1. Al0.9375Ga0.0625P0.75Sb0.25/ZnS0.0625Se0.9375 heterojunction on Si0.65625Ge0.34375(110): ML-HSE06 with spin–orbit coupling (remark: this method failed a lab check) electron barrier from the first layer into the second 0.20 eV
2. Hg0.4375Zn0.5625S0.5Se0.5/Al0.125Ga0.875As heterojunction on GaAs(110): ML-HSE06 with spin–orbit coupling (remark: this method failed a lab check) electron barrier from the first layer into the second 0.78 eV